Surrogate-model predictions

PbO(100)/PtF₄(010) junction; surrogate r2SCAN+rVV10; W_sep: 0.69 J m-2
CaO₂(001)/CaGeN₂(101) junction; surrogate r2SCAN+rVV10; W_sep: 1.32 J m-2
Cu(100)/Sb₂Te₃(0001) junction; surrogate r2SCAN+rVV10 (remark: this method failed a lab check: work of separation); W_sep: 1.19 J m-2
YB₂(112̄0)/ScF₃(110) junction; surrogate r2SCAN+rVV10 (remark: this method failed a lab check: work of separation); W_sep: 1.73 J m-2
NdSe(100)/ScAuSn(100) junction; surrogate r2SCAN+rVV10 (remark: this method failed a lab check: work of separation); W_sep: 1.33 J m-2
Rh(111)/Y-terminated YB₂(0001) interface; surrogate r2SCAN+rVV10 (remark: this method has passed no lab check, and failed one on pairs that react); W_sep: 4.29 J m-2
Ta(110)/YGe₃(001) junction; surrogate r2SCAN+rVV10; W_sep: 3.28 J m-2
Pm-3m LaPd3(110) on P42/ncm AuI(001); surrogate r2SCAN+rVV10 (remark: this method failed a lab check: work of separation); W_sep: 1.01 J m-2
Gd₂BiO₂(101)/Ru₇B₃(101̄0) junction; surrogate r2SCAN+rVV10; W_sep: 2.35 J m-2
ZrRh₃(110)/CaGeN₂(001) junction; surrogate r2SCAN+rVV10 (remark: this method failed a lab check: work of separation); W_sep: 2.97 J m-2
Fe₄N(100)/CdAs₂O₆(101̄0) junction; surrogate r2SCAN+rVV10 (remark: this method failed a lab check: work of separation); W_sep: 4.06 J m-2
Na(110)/Ti-terminated Ti₅Si₃(0001) interface; surrogate r2SCAN+rVV10 (remark: this method has passed no lab check, and failed one on pairs that react); W_sep: 1.09 J m-2
Nb₃Al₂C(100)/MnGa(001) junction; surrogate r2SCAN+rVV10; W_sep: 3.8 J m-2
CrB(021)/SrCaGe(001) junction; surrogate r2SCAN+rVV10 (remark: this method failed a lab check: work of separation); W_sep: 2.52 J m-2
PbTe(100)/Ca₂AsI(101̄4) junction; surrogate r2SCAN+rVV10; W_sep: 0.87 J m-2
Cu₂HgSiSe₄(010)/HgF₂(111) junction; surrogate r2SCAN+rVV10; W_sep: 0.72 J m-2